* Cmcm YGe3(001) on Pnma GeS(100): ML-r²SCAN+rVV10 (remark: this method failed a lab check) work of separation 0.7 J/m²
* Tm3B5O12 [No. 53], B-site Be: ML-HSE06 hybrid DFT (remark: further charges may be stable; 4f levels left out) transition level above valence band (0/-1) 0.8 eV
* Pt2ReTi4(1 1 0) slab [No. 139]: ML-r2SCAN meta-GGA surface energy 2.0 J/m²
* RhAs in contact with InGaAs2(110): ML-r2SCAN meta-GGA interface energy 0.7 J/m²